Estimates for ideal, clean interfaces

Crystal; Method; Remark; Interfacial work of separation [J/m²]
R-3m Bi(0001) on Im-3m Mo(111); estimated r2SCAN+rVV10; -; 2.14
Fm-3m LiCl (100) on Pnma SrHfO₃ (010); estimated r2SCAN+rVV10; -; 0.74
P2₁/m ZrSe₃ (001) on Pnma MoO₃ (100); estimated r2SCAN+rVV10; -; 0.24
I41md NbP(103) on R-3m GeSb2Te4(0001); estimated r2SCAN+rVV10; this method failed a lab check: work of separation; 0.6
Pm-3n Mo3Ge(110) on Pca21 ZrO2(100); estimated r2SCAN+rVV10; this method failed a lab check: work of separation; 2.19
Pnma NdRhO₃ (100) on I4/mcm AgAuF₄ (110); estimated r2SCAN+rVV10; -; 1.35
Im-3m V (100) on P6₃/mmc AuSn (10-11); estimated r2SCAN+rVV10; -; 3.19
P6₃/mcm Zr₅Al₃C (10-10) on Pm-3m UO₃ (110); estimated r2SCAN+rVV10; this method failed a lab check: work of separation; 2.64